Task: estimate the ML-r2SCAN+rVV10 with HSE06 band edges result for a Te-on-Ba antisite in Ba₂MgTe₃ (space group Pnma) (in the growth that favours it most) (remark: further charges may be stable).
Answer: defect formation energy at mid-gap 1.30 eV

Task: estimate the ML-r2SCAN with HSE06 band edges result for substitutional Ga on the Ni site in nickel oxide (space group P6₃mc) (in the growth that favours it most) (remark: further charges may be stable).
Answer: defect formation energy at mid-gap 0.45 eV

Task: estimate the ML model of the study of a defect (r2SCAN, against HSE06's band edges, with one trapped carrier's self-interaction removed) result for substitutional Sb on the Se site in cadmium selenite (space group Pnma) (remark: further charges may be stable).
Answer: defect formation enthalpy at mid-gap E_F under the growth conditions most favourable to the defect 1.36 eV

Task: estimate the ML model of the study of a defect (r2SCAN, against HSE06's band edges, with one trapped carrier's self-interaction removed) result for substitutional Mg on the La site in lanthanum vanadate (space group I4₁/amd) (remark: further charges may be stable).
Answer: defect formation enthalpy at mid-gap E_F under the growth conditions most favourable to the defect 2.02 eV